# Approximate values from a learned model (not first-principles results)

Calculations on the Hg0.5Mg0.5S0.5Te0.5/In0.5Ga0.5As0.75Sb0.25 heterojunction on a (001) GaSb substrate with ML-HSE06 + spin-orbit coupling (remark: this method failed a lab check) yield a conduction band discontinuity ΔEc (positive if higher in the second layer) of -0.34 eV. With ML-r2SCAN+rVV10, we obtain for AlCd15PTe31Zn16 (Cm, monoclinic) a bulk elastic modulus of 45.8 GPa. With ML-r2SCAN+rVV10 with HSE06 band edges, we obtain for Ti(0001) on MgTe(11-20) (remark: this method failed a lab check) an electron barrier height of 0.75 eV. Calculations on InSe5Sr2Y (Cmc2_1, orthorhombic) with ML-r2SCAN yield a bulk elastic modulus of 40.3 GPa.